Machine-learning estimates, not calculations

- I41/amd Sn(110) on I4/m Hf5Te4(110): ML-estimated r2SCAN+rVV10 work of separation 1.02 J/m²
- NiSi(001)/MgSiN2(100) stack: ML-estimated r2SCAN+rVV10 (remark: this method failed a lab check: work of separation) work of separation 3.15 J/m²
- YSi(001)/LiPd(10-10) stack: ML-estimated r2SCAN+rVV10 work of separation 3.01 J/m²
- Cr5B3(101)/DyH2(110) stack: ML-estimated r2SCAN+rVV10 work of separation 2.99 J/m²
- KTaO3(110)/Sr2Nb2O7(010) stack: ML-estimated r2SCAN+rVV10 work of separation 0.97 J/m²
- tetragonal BaTiO3(100)/KBr(100) stack: ML-estimated r2SCAN+rVV10 work of separation 0.46 J/m²
- Y2C(0001)/NbO(100) stack: ML-estimated r2SCAN+rVV10 work of separation 2.28 J/m²
- PdHg(111)/Th(100) stack: ML-estimated r2SCAN+rVV10 work of separation 3.24 J/m²